Estimated by a model fitted to DFT

With surrogate r2SCAN+rVV10, we obtain for P6/mmm MgB2(0001) on F-43m NbRuSb(110) (remark: this method failed a lab check: work of separation) a work of separation of 3.85 J/m².
With surrogate r2SCAN+rVV10, we obtain for the SiC(10$\bar{1}$0) (4H type)–AgMg(110) interface (remark: this method failed its lab check) a work of separation of 2.29 J/m².
Calculations on CuZn(110) on MgO(001) (rock salt structure) with surrogate r2SCAN+rVV10 (remark: this method failed a lab check: a work of adhesion's change between two substrates) yield a work of separation of 0.64 J/m².
With surrogate r2SCAN+rVV10, we obtain for the CuAl2-structured Ni$_2$B(101)–Al(001) interface (remark: this method has passed no lab check, and failed one on pairs that react) a work of separation of 4.04 J/m².
Calculations on Pm-3n V3Ge(111) on R-3 MgPSe3(0001) with surrogate r2SCAN+rVV10 (remark: this method failed a lab check: work of separation) yield a work of separation of 3.05 J/m².
Calculations on t-ZrO$_2$(001) covered by CuSe$_2$(010) with surrogate r2SCAN+rVV10 (remark: this method failed a lab check: work of separation) yield a work of separation of 0.32 J/m².
With surrogate r2SCAN+rVV10, we obtain for ZnO$_2$H$_2$(010) covered by PdCoO$_2$(0001) (remark: this method failed a lab check: work of separation) a work of separation of 1.99 J/m².
With surrogate r2SCAN+rVV10, we obtain for Ba$_2$CaWO$_6$(112) covered by Ge(100) a work of separation of 1.33 J/m².